Estimated by a model fitted to DFT

estimated HSE06 run on MoS2 (P63/mmc), Ru migration by the interstitial mechanism, bulk 2H, charge +2 finished: activation energy for migration = 1.41 eV
surrogate r2SCAN run on LiTaO3, 0 state of the interstitial Sn atom, rhombohedral finished: migration barrier = 0.96 eV